Machine-learning estimates, not calculations

formula, method, remark, work of separation [J/m^2]
YCu5(10-10) with an Al(100) overlayer, ML-estimated r2SCAN+rVV10, -, 2.7
P63/mmc C(0001) on R-3m Ba3V2O8(0001), ML-estimated r2SCAN+rVV10, this method failed a lab check: work of separation, 0.3
4H SiC(0001)A with a Pm(0001) overlayer, ML-estimated r2SCAN+rVV10, this method failed a lab check: work of separation, 4.3
Na(110) on V-ended V2AlC(0001) (211 MAX structure), ML-estimated r2SCAN+rVV10, "this method has passed no lab check, and failed one on pairs that react", 1.5
Y4C5(110) with a NbIr(110) overlayer, ML-estimated r2SCAN+rVV10, -, 3
TlBiS2(0001) with a Pb(111) overlayer, ML-estimated r2SCAN+rVV10, this method failed a lab check: work of separation, 0.4
BP(110) with a TmAu(100) overlayer, ML-estimated r2SCAN+rVV10, this method failed a lab check: work of separation, 2.8
AlInP2(112) [zincblende (110)] with an AgInS2(110) overlayer, ML-estimated r2SCAN+rVV10, -, 1.6
Pt(111) with a NbAu2(10-11) overlayer, ML-estimated r2SCAN+rVV10, -, 4.1
P63mc Ru7B3(10-10) on I-42d CuBSe2(103), ML-estimated r2SCAN+rVV10, this method failed a lab check: work of separation, 2.2
PrHg(110) with a TiSi2(021) [Cmcm] overlayer, ML-estimated r2SCAN+rVV10, -, 2.2
Y2S3(10-1) with a Ho(10-11) overlayer, ML-estimated r2SCAN+rVV10, this method failed a lab check: work of separation, 1.8